Neither calculated nor measured, every value below is a machine-learned model's estimate of what the named method would find. Some random noise has been added.

ML-predicted HSE06 predicts the defect-defect binding energy for W at a site normally held by Mo paired with a single Mo vacancy at nearest-neighbour distance in monolayer MoSe2 (remark: all defects neutral) to be about 0.3 eV.
The ML-predicted HSE06 result for the binding energy of Re on the Ge sublattice adjacent to substitutional Ti in Ge (Fd-3m) (remark: all defects neutral) is 1.09 eV.
For a defect pair in AlAs (F-43m) with a single Br atom replacing As next to substitutional Sb on the As site (remark: all defects neutral), the defect-defect binding energy expected from ML-predicted HSE06 is 0.3 eV.
The short answer is that the ML-predicted r2SCAN interfacial work of separation for Pb(111) on Zr-ended Zr2SnC(0001) (211 MAX structure) with an amount of N equivalent to 1.29 ML trapped beneath the film (remark: not checked against measurements) is about 0.7 J/m2.
Going by ML-predicted r2SCAN+rVV10, the impurity-modified work of separation for the NiAl(110)/CrB-type VB(101) stack with Ti at an areal density of 10.4 nm^-2 between the layers (remark: this method has passed no lab check, and failed one on pairs that react) should be 3.8 J/m².
Using ML-predicted HSE06, we find that the neutral-state binding energy for zinc-blende ZnTe containing substitutional Ge on the Zn site and one C atom in an interstitial position as nearest neighbours is about 1.9 eV.
